Estimates, from a fitted model

Columns: ML-estimated hardness [GPa]; ML-estimated bulk modulus [GPa]; ML-estimated thermal conductivity κ [W/(m K)]; ML-estimated volume per atom [Å^3]
Ba<sub>2</sub>Nd<sub>0.05</sub>Y<sub>0.95</sub>NbO<sub>6</sub> | 7.1, 144, 2.84, 15.06
HoN<sub>12</sub> | 1.69, 18.1, 2.40, 15.58
Ho<sub>2</sub>Mn<sub>2</sub>Pd<sub>4</sub>B | 4.83, 130, 12.7, 16.16
Ag3BiS3 | 1.04, 32.2, 0.284, 22.1
Fe<sub>5</sub>SiB<sub>1.9</sub>Cu<sub>0.1</sub> | 12.4, 196, 12.0, 9.95
Ga2Mo | 5.7, 148, 14.8, 15.43
Ge3Al | 3.11, 68, 27.0, 19.51
NdCO3 | 4.45, 98, 1.86, 12.45